Calculated results with some random noise added

With approximate HSE06, we obtain for the $\mathrm{N_{O}}$-$\mathrm{Va_{O}}$ associate in baddeleyite (zirconium dioxide) (remark: the host may rearrange around N_O–v_O(+7); N_O–v_O(+7) may not be converged; N_O–v_O(+6) may not be converged) a (+7/+6) CTL above the VBM of 0.62 eV.
With approximate HSE06, we obtain for the $\mathrm{La_{Hf}}$-$\mathrm{La_{Hf}}$ associate in monoclinic hafnia a binding energy (positive if bound) for Fermi level at the conduction band minimum of -0.24 eV.
With approximate r²SCAN, we obtain for La migration by the vacancy mechanism in AlAs (F-43m) (zinc-blende, on Al's site, paired with a vacancy of Al, charge -3) an E$_{mig}$ for 3D diffusion of 2.75 eV.
With approximate HSE06, we obtain for the $\mathrm{Va_{O}}$-$\mathrm{Va_{O}}$ associate in rock salt magnesium oxide a binding energy (positive if bound) for $\mathrm{Va_{O}}$[0] + $\mathrm{Va_{O}}$[0] → ($\mathrm{Va_{O}}$-$\mathrm{Va_{O}}$)[0] of -0.13 eV.
Calculations on the $\mathrm{Al_{La}}$-$\mathrm{Hf_{La}}$ associate in A-type lanthana with approximate HSE06 (remark: a level of Hf_La(0) may be missing) yield a binding energy (positive if bound) for neutral pair from neutral constituents of -0.06 eV.
With approximate HSE06, we obtain for F on O's site next to Hf on In's site in bixbyite In2O3 (Ia-3) a binding energy (positive if bound) for neutral pair from neutral constituents of 0.13 eV.
Calculations on the $\mathrm{Ga_{Al}}$-$\mathrm{Ga_{Al}}$ associate in 2H-aluminum nitride with approximate HSE06 yield a binding energy (positive if bound) for Fermi level in the middle of the gap of -0.18 eV.
With approximate HSE06, we obtain for the $\mathrm{As_{Si}}$-$\mathrm{As_{Si}}$ associate in zinc blende Si$_{0.5}$Ge$_{0.5}$ (modeled as an ordered alloy) (remark: As_Si–As_Si can rearrange into a lower defect) a binding energy (positive if bound) for $\mathrm{As_{Si}}$[+1] + $\mathrm{As_{Si}}$[+1] + e⁻ → ($\mathrm{As_{Si}}$-$\mathrm{As_{Si}}$)[+1] of -0.28 eV.
With approximate r²SCAN, we obtain for $\mathrm{Si_{i}}$ migration in zinc blende cadmium telluride (F$\bar{4}$3m) (+2 charge state) an E$_{mig}$ for 3D diffusion of 0.68 eV.
With approximate HSE06, we obtain for silicon-vacancy-assisted migration of silicon-site tin in diamond-cubic silicon (Fd$\bar{3}$m) (neutral) (remark: In r2SCAN, at the lowest form, the triplet lies only +0.04 eV from the closed shell before it relaxes, and it has a path only in the smaller cell) an E$_{mig}$ for 3D diffusion of 1.59 eV.
With approximate HSE06, we obtain for the $\mathrm{Be_{Si}}$-$\mathrm{H_{i}}$ associate in 4H-silicon carbide (P6$_{3}$mc) a binding energy (positive if bound) for $\mathrm{Be_{Si}}$[−1] + $\mathrm{H_{i}}$[+1] → ($\mathrm{Be_{Si}}$-$\mathrm{H_{i}}$)[0] of 2.12 eV.
With approximate HSE06, we obtain for the $\mathrm{Hf_{Al}}$-$\mathrm{Y_{Al}}$ associate in sapphire (aluminum oxide) a binding energy (positive if bound) for $\mathrm{Hf_{Al}}$[−1] + $\mathrm{Y_{Al}}$[0] → ($\mathrm{Hf_{Al}}$-$\mathrm{Y_{Al}}$)[−1] of 0.42 eV.
Calculations on $\mathrm{Zn_{i}}$ migration in zinc blende boron arsenide (F$\bar{4}$3m) (neutral) with approximate r²SCAN (remark: In r2SCAN a form with the displaced host atom further from the guest, or the host further rearranged, lies up to 0.3 eV below the lowest compact form) yield an E$_{mig}$ for 3D diffusion of 0.93 eV.
Calculations on the $\mathrm{In_{Ga}}$-$\mathrm{Mg_{Ga}}$ associate in ZB gallium arsenide with approximate HSE06 yield a binding energy (positive if bound) for $\mathrm{In_{Ga}}$[0] + $\mathrm{Mg_{Ga}}$[−1] → ($\mathrm{In_{Ga}}$-$\mathrm{Mg_{Ga}}$)[−1] of 0.24 eV.
Calculations on the $\mathrm{C_{N}}$-$\mathrm{C_{N}}$ associate in wurtzite gallium nitride (P6$_{3}$mc) with approximate HSE06 (remark: C_N–C_N(+4) may not be converged; the host may rearrange around C_N–C_N(+4)) yield a (+4/+2) CTL above the VBM of 0.33 eV.
Calculations on Si on Ga's site next to interstitial H in beta-Ga2O3 (C2/m) with approximate HSE06 yield a binding energy (positive if bound) for Fermi level in the middle of the gap of -0.13 eV.
Calculations on the $\mathrm{Be_{In}}$-$\mathrm{Va_{In}}$ associate in cubic indium phosphide (F$\bar{4}$3m) with approximate HSE06 (remark: Be_In–v_In(0) can rearrange into a lower defect; the host may rearrange around Be_In–v_In(0); Be_In–v_In can rearrange into a lower defect; v_In(0) can rearrange into a lower defect; the host may rearrange around v_In(0); v_In can rearrange into a lower defect) yield a binding energy (positive if bound) for Fermi level at the valence band maximum of 2.29 eV.
With approximate HSE06, we obtain for the $\mathrm{C_{N}}$-$\mathrm{O_{N}}$ associate in β-silicon nitride (remark: C_N–O_N(-1) has rearranged away from the named sites; the host may rearrange around C_N–O_N(-1); C_N–O_N(-2) has rearranged away from the named sites; the host may rearrange around C_N–O_N(-2)) a (−1/−2) CTL above the VBM of 4.37 eV.
With approximate HSE06, we obtain for the $\mathrm{Mg_{Si}}$-$\mathrm{F_{i}}$ associate in alpha-quartz silica (P3$_{2}$21) (remark: Mg_Si–F_i(+2) can rearrange into a lower defect; the host may rearrange around Mg_Si–F_i(+2); Mg_Si–F_i(+1) can rearrange into a lower defect; the host may rearrange around Mg_Si–F_i(+1); Mg_Si–F_i can rearrange into a lower defect) a (+2/+1) CTL above the VBM of 0.3 eV.
With approximate HSE06, we obtain for $\mathrm{Ge_{i}}$ migration in tetragonal STO (I4/mcm) (+4 charge state) an E$_{mig}$ for 3D diffusion of 1.19 eV.
Calculations on the $\mathrm{Al_{Ga}}$-$\mathrm{F_{i}}$ associate in IGZO (P2/m) (modeled as an ordered alloy) with approximate HSE06 (remark: Al_Ga–F_i(+1) can rearrange into a lower defect; Al_Ga–F_i can rearrange into a lower defect) yield a (+1/0) CTL above the VBM of 0.26 eV.
With approximate HSE06, we obtain for the $\mathrm{Sb_{Ge}}$-$\mathrm{Sb_{Ge}}$ associate in germanium-I a (+2/0) CTL above the VBM of 0.63 eV.
Calculations on the $\mathrm{Al_{B}}$-$\mathrm{Va_{N}}$ associate in h-boron nitride with approximate HSE06 yield a binding energy (positive if bound) for $\mathrm{Al_{B}}$[0] + $\mathrm{Va_{N}}$[+1] → ($\mathrm{Al_{B}}$-$\mathrm{Va_{N}}$)[+1] of 2.48 eV.
Calculations on the $\mathrm{Al_{Ge}}$-$\mathrm{Si_{Ge}}$ associate in alpha-quartz germania (P3$_{1}$21) with approximate HSE06 yield a (0/−1) CTL above the VBM of 0.87 eV.
With approximate r²SCAN, we obtain for silver-vacancy-assisted migration of silver-site copper in fcc silver (Fm$\bar{3}$m) an E$_{mig}$ for 3D diffusion of 0.71 eV.
With approximate HSE06, we obtain for Si on Sb's site next to a vacancy of Sb in zinc-blende GaSb (F-43m) (remark: Si_Sb–v_Sb(-2) can rearrange into a lower defect; the host may rearrange around Si_Sb–v_Sb(-2); Si_Sb–v_Sb can rearrange into a lower defect) a (0/−2) CTL above the VBM of 0.82 eV.
Calculations on $\mathrm{Ti_{i}}$ migration in zinc blende ZnTe (F$\bar{4}$3m) (+1 charge state, unpaired electrons: 3) with approximate HSE06 yield an E$_{mig}$ for 3D diffusion of 1.59 eV.
Calculations on the $\mathrm{B_{Si}}$-$\mathrm{Va_{N}}$ associate in sinoite (disilicon dinitride oxide) with approximate HSE06 (remark: B_Si–v_N can rearrange into a lower defect) yield a (0/−2) CTL above the VBM of 5.39 eV.
With approximate HSE06, we obtain for the $\mathrm{B_{C}}$-$\mathrm{S_{C}}$ associate in carbon (Fd$\bar{3}$m) a binding energy (positive if bound) for Fermi level at the valence band maximum of 3.07 eV.
With approximate r²SCAN, we obtain for $\mathrm{F_{i}}$ migration in rhombohedral lithium tantalate (R3c) (+1 charge state) (remark: The r2SCAN search in 80 sites also met a path whose top is at only about 2.2 eV; At the highest saddle the closed shell isn't the lowest electronic state) an E$_{mig}$ for 3D diffusion of 2.69 eV.
Calculations on F migration by the interstitial mechanism in ZnO (P63mc) (wurtzite, charge -1) with approximate HSE06 yield a migration energy in the (0 0 1) plane of 0.67 eV.
With approximate r²SCAN, we obtain for Sc migration by the vacancy mechanism in CaF2 (Fm-3m) (fluorite-type, on Ca's site, paired with a vacancy of Ca, charge -1) an E$_{mig}$ for 3D diffusion of 1.78 eV.